Compound & Symmetry & Theory & Debye temperature [K] \\
\hline
Sc3GaAg2Pd3 & P-3m1 & ML-r2SCAN & 232 \\